Estimated by a model fitted to DFT

| formula | symmetry | case | method | result |
|---|---|---|---|---|
| ZnS | - | -3 state of Li on Zn moving with a neighbouring V_Zn, zinc-blende | estimated r2SCAN | migration barrier 1.19 eV |
| 3C-SiC | - | W_i^0 | ML-predicted r2SCAN | migration barrier 2.06 eV |
| GeO2 | P42/mnm | Mo migration by the interstitial mechanism, rutile, charge +3 | ML-predicted r2SCAN | migration enthalpy 2.14 eV |
| SrTiO3 | - | As(i) in the +5 charge state, tetragonal | estimated r2SCAN | kinetic barrier to long-range diffusion 1.81 eV |
| SiO2 | P3221 | Cd in interstitial configuration [+2], α-quartz | ML-HSE06 | kinetic barrier to long-range diffusion 0.15 eV |